Properties predicted by machine learning for known or invented materials (not first-principles results).

formula	symmetry	case	theory	total energy change on exchanging the positions of two nearby atoms [eV]
La2Na2O5	C2/m, no. 12	Na–La antisite pair, charge: 0	ML-r²SCAN	0.72
TaPd3	Pm-3m	Pd and Ta on each other's sites, charge: 0	ML-r²SCAN	0.63
Ag2HgSe4Si	Pmn21, no. 31	Ag–Hg antisite pair, charge: 0	ML-r²SCAN	0.15
Cu3Mn3O	Fd-3m, no. 227	Cu–Mn antisite pair, charge: 0	ML-r²SCAN	0.45
VCu8P5O23	P1	P and Cu on each other's sites, charge: 0	ML-r²SCAN	3.37
Ag6Pd	R-3m, no. 166	Ag–Pd antisite pair, charge: 0	ML-r²SCAN	-0.02
Ca2Pt5Sc3Sn5	Aea2, no. 41	Sc–Pt antisite pair, charge: 0	ML-r²SCAN	2.33
PdSc4Te	Pnma, no. 62	Pd–Te antisite pair, charge: 0	ML-r²SCAN	1.05
SnTiZn2	P4/mmm, no. 123	Sn–Zn antisite pair, charge: 0	ML-r²SCAN	0.51
Rb5CuO3	Immm	Cu and Rb on each other's sites, charge: 0	ML-r²SCAN	1.93
Mg5Se4Te	I-4, no. 82	Te–Se antisite pair, charge: 0	ML-r²SCAN	0.13
Cu2La2S5	C2/m, no. 12	Cu–La antisite pair, charge: 0	ML-r²SCAN	1.79
BaAgC	C2/c	Ag and Ba on each other's sites, charge: 0	ML-r²SCAN	3.36
AlPt	P213, no. 198	Al–Pt antisite pair, charge: 0	ML-r²SCAN	3.25
Ge2Pd	Pnnm, no. 58	Ge–Pd antisite pair, charge: 0	ML-r²SCAN	1.71
Ag2Br4Zn	Pnma, no. 62	Ag–Zn antisite pair, charge: 0	ML-r²SCAN	0.75
GeHf2Pt9	P4/mmm, no. 123	Pt–Hf antisite pair, charge: 0	ML-r²SCAN	2.10
BaDyFe4	Immm, no. 71	Ba–Dy antisite pair, charge: 0	ML-r²SCAN	0.86
MgP	Pbca	P and Mg on each other's sites, charge: 0	ML-r²SCAN	3.80
B7H21C7NO	I-4	H and N on each other's sites, charge: 0	ML-r²SCAN	0.92
Fe3Ge	P63/mmc, no. 194	Fe–Ge antisite pair, charge: 0	ML-r²SCAN	1.63
Ga3Mg	I4/mmm, no. 139	Ga–Mg antisite pair, charge: 0	ML-r²SCAN	0.27
InO4SrTl	P21/m, no. 11	Sr–Tl antisite pair, charge: 0	ML-r²SCAN	1.33
Rh2SmSn2	P4/nmm, no. 129	Sn–Rh antisite pair, charge: 0	ML-r²SCAN	1.66